Cs2LiGa(BO3)2 in Pbcm by ML-r2SCAN (remark: without LO-TO splitting) -> highest Γ-point phonon frequency 1397 cm^-1
Sr₆ZnIn₃ in P2₁/m, #11 by ML-r2SCAN -> bulk elastic modulus 24 GPa
Mg₆Zr₂Ru₃Br₂₂ in P3̄1m, #162 by ML-HSE06 -> predicted E_gap 2.0 eV
Ca₇MnPb₃Se₂₁ in P2₁2₁2, #18, (120) surface plane by ML-r2SCAN -> ionisation energy 4.8 eV
amorphous Hf71Ti24Nb5 oxide by ML-r²SCAN+rVV10 (remark: a learned potential made the glass) -> Young's modulus 142 GPa
Nb(110) coating on β-NaFeO2-structured LiGaO₂(100) by ML-r²SCAN+rVV10 (remark: this method failed a lab check) -> separation work 2.7 J m-2
Ni3Mo2O6 in P1 by ML-r²SCANh (remark: without LO-TO splitting) -> highest Γ-point phonon frequency 681 cm^-1
Li₅SF₂ in Cm, #8 by ML-r2SCAN -> elastic shear modulus 23 GPa
Gd₃CoTe₆ in Cmc2₁, #36 by ML-HSE06, on the structure from r²SCAN+rVV10 -> ion-clamped dielectric constant 11
SrGaAlS₄ in P4/nbm, #125, Al_Ga–Ga_Al double antisite, charge: 0 by ML-r²SCAN+rVV10 -> swap energy ΔE_swap for two nearby atoms 0.1 eV
LiMo₂O₄ in Imma, #74 by ML-r²SCAN+U and HSE06 -> static k value 11
SrMo₂O₅ in C2, #5, neutral O vacancy, O-rich by ML-r2SCAN -> E_form 4.7 eV
Co₅AuS₈ in F4̄3m, #216, (100) surface plane by ML-r²SCAN+rVV10 -> work function 5.4 eV
Ba₃HfNi₂Bi₄Ir₂ in Fmm2, #42 by ML-r2SCAN -> formation energy from the elements -0.5 eV/atom
CaNi₂PN in Cmcm, #63 by ML-r2SCAN -> elastic shear modulus 78 GPa
SrMg₅Sb₄ in P3̄m1, #164 by ML-r²SCAN+rVV10 -> bulk elastic modulus 45 GPa
V₁₆Cd₈N₁₁ in R3̄m, #166, (0001) surface plane by ML-RPBE -> RPBE adsorption energy of S 0.1 eV
NaK2OI in P2/c by ML-r²SCAN+rVV10 -> average electron effective mass 0.4 m_e
Fm-3m Au(111) on I-42m Cu2HgSiTe4(001) by ML-r²SCAN+rVV10 with HSE06 band edges (remark: this method failed a lab check) -> Ec − EF at the interface 0.2 eV
Pt₂GeO₆ in Pmmm, #47 by ML-r²SCAN, quasi-harmonic to first order -> r2SCAN-calculated average linear thermal expansivity at T = 300 K 4 10⁻⁶/K
melt-quenched amorphous Ge₀.₇₇Te₀.₂₃O₂ by ML-r²SCAN+rVV10 (remark: a learned potential made the glass) -> formation energy -1.6 eV/atom
MgHfSe₃ in R3̄, #148, (0001) surface plane by ML-r²SCAN+D4 -> ionisation energy 6.5 eV
V₆NiN in F4₁32, #210 by ML-r2SCAN -> predicted E_gap 0.0 eV
kesterite AgCuZnSnSe₄, Sr incorporated on the Ag sublattice, growth conditions giving the lowest defect formation energy by ML-r²SCAN+rVV10 with HSE06 band edges (remark: further charges may be stable) -> formation energy (EF = Eg/2) 1.6 eV